Output of a DFT surrogate for known or invented materials (not first-principles results)

[ML-r²SCAN with HSE06 band edges] zinc beryllium selenide (ZnBe₂Se₃) [#9], Al(Zn) center (remark: further charges may be stable): donor level (0/+1) above Ev = 3.3 eV
[ML-r²SCAN with HSE06 band edges] barium zinc arsenide (BaZn₂As₂) [#62], vanadium on the Zn site (remark: further charges may be stable): donor level (0/+1) above Ev = 0.3 eV
[ML-r²SCAN with HSE06 band edges] alpha-PbO2-type MgF₂, O(F) center (remark: further charges may be stable): donor level (0/+1) above Ev = 1.7 eV
[ML-r²SCAN with HSE06 band edges] aluminum hafnium nitride (AlHf₃N₅) [#8], S(N) center (remark: further charges may be stable): donor level (0/+1) above Ev = 2.4 eV